Learned estimates of DFT results for known or invented materials (not first-principles results).

[ML-r2SCAN with HSE06 band edges] Pt2Ga3 in contact with CdS (0001) (remark: this method failed a lab check): ΦBn = 0.30 eV
[ML-r2SCAN with HSE06 band edges] LaPd3 in contact with GaN (10-10) (remark: this method failed a lab check): ΦBn = 1.10 eV
[ML-r2SCAN with HSE06 band edges] LaPb3 in contact with Si (100), with interfacial H (remark: this method failed a lab check): ΦBn = 0.22 eV
[ML-r2SCAN with HSE06 band edges] TaNi2Ga in contact with ZnTe (001) (remark: this method failed a lab check): ΦBn = 1.29 eV
[ML-r2SCAN with HSE06 band edges] La2Ni3 in contact with H-terminated diamond (100) (remark: this method failed a lab check): ΦBn = 3.14 eV
[ML-r2SCAN with HSE06 band edges] Pd5B2 in contact with InGaAs2 (001) (remark: this method failed a lab check): ΦBn = 0.04 eV
[ML-r2SCAN with HSE06 band edges] MoN in contact with α-Ga2O3 (11-20) (remark: this method failed a lab check): ΦBn = 0.61 eV
[ML-r2SCAN with HSE06 band edges] Nb3Os in contact with ZnTe (001) (remark: this method failed a lab check): ΦBn = 1.40 eV
[ML-r2SCAN with HSE06 band edges] SrGe in contact with GaN (0001) (remark: this method failed a lab check): ΦBn = 0.41 eV
[ML-r2SCAN with HSE06 band edges] HfGe2 in contact with O-terminated diamond (111) (remark: this method failed a lab check): ΦBn = 3.49 eV
[ML-r2SCAN with HSE06 band edges] Ru on c-BN(110) (remark: this method failed a lab check): ΦBn = 3.19 eV
[ML-r2SCAN with HSE06 band edges] PtSn in contact with ZnO (0001) (remark: this method failed a lab check): ΦBn = -0.06 eV